Estimates, from a fitted model

# ML-estimated thermal conductivity [W/(m K)]; ML-estimated heat of formation [eV/atom]; ML-estimated modulus of elasticity [GPa]
Sb2Se0.68O2.32: 1.56 -1.19 47
CuRb2Br4: 0.85 -1.41 15
AgCl0.9Br0.1: 0.57 -0.63 21
GdSbSe2O: 1.49 -1.70 70
NdAs5O14: 2.94 -1.79 90
CeOSbTe2 (P4/nmm): 0.75 -1.56 55
Tl3SbSe3: 0.318 -0.35 17
PrCdS2Cl: 1.03 -1.78 64
Yb2SeO5: 2.80 -2.75 120
LiGdSe2: 1.81 -1.88 61
BiMnCaS3F: 1.01 -1.58 66
CrGdO2: 4.85 -2.76 160
RhFeO3: 11.2 -1.34 220
HfCdS3: 1.63 -1.36 71
Bi2BaCa2: 2.23 -1.06 44
Cu8SnS6: 0.96 -0.31 67
BeSiAs2: 63 -0.29 140
InAs0.18P0.82: 16.1 -0.35 80
RbMgBi: 2.57 -0.56 33
TeCl3: 0.80 -0.64 16
Ag5RbTe3: 0.193 -0.34 30
Os0.02Br0.98F5: 1.10 -0.95 15
AgRb2TaTe4: 0.63 -0.69 15
TiSc12Ho6O29: 4.15 -3.88 210
In3PTe3: 1.03 -0.42 39
Ti2EuRbS6: 0.86 -1.67 49
FeTl2Li2Te5: 0.75 -0.45 26
Ce0.15La2.85InGe0.5S7: 0.92 -1.87 71
GePbTe2: 0.76 -0.28 35
CaK2O2: 3.65 -2.08 64
NaSO3 (R-3c): 1.74 -1.82 40
HfO: 12.6 -2.80 310